Estimates for ideal, clean interfaces

compound  theory  remark  work of separation [J m-2]
Imm2 Cu2GeTe3(121) on Cmcm YSi(111)  estimated r²SCAN+rVV10  -  1.45
cubic Ir(110) on orthorhombic LaGaO₃(110)  estimated r²SCAN+rVV10  this method failed a lab check: work of separation  1.66
Im-3m Ta(110) on Fm-3m Co2FeAl(111)  estimated r²SCAN+rVV10  -  4.71
tetragonal MnGa(001) on tetragonal BaTiO₃(100)  estimated r²SCAN+rVV10  this method failed a lab check: work of separation  2.58
rhombohedral KNdTe₂(10-14) on cubic RbCl(110)  estimated r²SCAN+rVV10  -  0.42
defect chalcopyrite ZnAl₂Te₄(100) on cubic BaSnO₃(100)  estimated r²SCAN+rVV10  -  0.39
Fm-3m Cu(100) on Fm-3m PaAs(100)  estimated r²SCAN+rVV10  -  2.37
tetragonal WSi₂(001) on orthorhombic PtSi(101)  estimated r²SCAN+rVV10  -  3.04
cubic LaSe(100) on cubic PbSe(100)  estimated r²SCAN+rVV10  this method failed a lab check: work of separation  1.13
Fm-3m GdSb(100) on 4H SiC(0001)B  estimated r²SCAN+rVV10  this method failed a lab check: work of separation  2.4
trigonal TiTe₂(0001) on trigonal Pd₃P₂S₈(0001)  estimated r²SCAN+rVV10  this method failed a lab check: work of separation  0.13
interface between CuZn(110) and Zr-terminated orthorhombic perovskite-type SrZrO₃(010)  estimated r²SCAN+rVV10  this method failed a lab check: a work of adhesion's change between two substrates  1.04
hexagonal Si₃N₄(10-10) on rhombohedral NaInSe₂(10-14)  estimated r²SCAN+rVV10  -  1.23
interface between La(111) and wurtzite-type AlN(10−10)  estimated r²SCAN+rVV10  this method failed its lab check  2.37
tetragonal FePt(001) on cubic CdSe(100)  estimated r²SCAN+rVV10  this method failed a lab check: work of separation  2.16
interface between Al(001) and scheelite-type PbWO₄(101)  estimated r²SCAN+rVV10  this method failed a lab check: a work of adhesion's change between two substrates  0.7
interface between Ag(001) and TiO₂(001) (brookite type)  estimated r²SCAN+rVV10  this method failed a lab check: a work of adhesion's change between two substrates  0.73
cubic CoGa(110) on hexagonal MnTe(10-12)  estimated r²SCAN+rVV10  this method failed a lab check: work of separation  1.38
monoclinic SrSiO₃(10-1) on monoclinic SrGeO₃(10-1)  estimated r²SCAN+rVV10  -  1.2
tetragonal SmSF(001) on cubic Cu₃NbS₄(100)  estimated r²SCAN+rVV10  -  0.73
cubic ScNiBi(110) on half-Heusler LiAlGe(110)  estimated r²SCAN+rVV10  -  2.09
interface between Ta(110) and fluorite-type CoSi₂(111)  estimated r²SCAN+rVV10  this method has passed no lab check, and failed one on pairs that react  4.37
tetragonal Pd₄S(100) on hexagonal Ru(0001)  estimated r²SCAN+rVV10  -  3.83
interface between CuZn(110) and rhombohedral oxyfluoride-type YOF(0001)  estimated r²SCAN+rVV10  this method failed a lab check: a work of adhesion's change between two substrates  0.38
Pm-3m BaMoO3(100) on Pm-3m Ca3PN(100)  estimated r²SCAN+rVV10  this method failed a lab check: work of separation  2.51
I4/mcm Zr2Si(101) on Fm-3m Cu(110)  estimated r²SCAN+rVV10  -  3.27
cubic ScPt(110) on hexagonal Ti₂InN(0001)  estimated r²SCAN+rVV10  -  3.63
orthorhombic Ag₂BaSnS₄(010) on orthorhombic AgCuS(010)  estimated r²SCAN+rVV10  -  0.74
cubic BaSnO₃(110) on tetragonal AlInAs₂(112) [zincblende (110)]  estimated r²SCAN+rVV10  -  1.63
hexagonal AuSn(0001) on rhombohedral ZrCl₂(0001)  estimated r²SCAN+rVV10  this method failed a lab check: work of separation  0.18
tetragonal SnO₂(100) on cubic SrF₂(110)  estimated r²SCAN+rVV10  -  0.94
hexagonal Cr₂AlC(0001) on cubic Mo₃Ge(100)  estimated r²SCAN+rVV10  -  4.91